A fitted model's guesses for possibly hypothetical materials:

Au₂Pt₂Br₂Cl₉F₃ (#163)
functional: ML-r²SCAN+SOC
conduction-band spin-splitting constant α: 0.0000 eV Å